Surrogate-model predictions

Within ML-estimated HSE06, the Lu_Hf-K_i complex in baddeleyite-type hafnia is found to have an association energy (energy cost of separating the pair) for Lu_Hf⁰ + K_i⁺ → (Lu_Hf–K_i)⁺ of 0.18 eV. Vacancy-mediated arsenic diffusion on the oxygen sublattice in tetragonal zirconium dioxide (space group P42/nmc, tetragonal) (tetragonal, +1 charge state) was studied in estimated HSE06, where its migration barrier equals 2.65 eV. Within surrogate HSE06, the Be_i-F_i complex in c-boron nitride is found to have an association energy (energy cost of separating the pair) for Be_i⁰ + F_i⁻ → (Be_i–F_i)⁻ of 0.93 eV. The Cl_Se-Cu_i complex in 2H-tungsten diselenide (space group P63/mmc, hexagonal) was studied in ML-estimated HSE06, where its association energy (energy cost of separating the pair) for Cl_Se⁰ + Cu_i⁰ → (Cl_Se–Cu_i)⁰ equals 0.44 eV. Diffusion of interstitial chromium in hexagonal beryllia (space group P63mc, hexagonal) (wurtzite, +2 charge state) was studied in ML-HSE06, where its migration barrier equals 1.43 eV. The In_O-Y_In complex in cubic indium(III) oxide was studied in estimated HSE06 (remark: shallow levels aren't counted), where its (5+/3+) charge transition level above the VBM equals 1.23 eV. Within estimated HSE06, the Al_Si-Pd_Si complex in silicon is found to have an association energy (energy cost of separating the pair) for Fermi energy at mid-gap of 0.7 eV. The Ge_Zn-Re_Zn complex in zinc telluride was studied in surrogate HSE06 (remark: shallow levels aren't counted), where its (0/-) charge transition level below the CBM equals 0.43 eV. Within surrogate HSE06, Mg on Ga's site next to interstitial vanadium (V, which isn't a vacancy) in zinc-blende GaAs (space group F-43m) is found to have an association energy (energy cost of separating the pair) for neutral defects of 1.69 eV. Vacancy-mediated fluorine diffusion on the molybdenum sublattice in molybdenum was studied in surrogate r2SCAN, where its migration barrier equals 1.19 eV. Diffusion of interstitial germanium in rhombohedral LAO (space group R-3c, rhombohedral) (rhombohedral, +2 charge state) was studied in ML-r2SCAN, where its migration barrier equals 1.42 eV. The La_Ga-Cr_i complex in gallium(III) nitride was studied in surrogate HSE06, where its association energy (energy cost of separating the pair) for La_Ga⁰ + Cr_i⁰ → (La_Ga–Cr_i)⁰ equals 0.35 eV.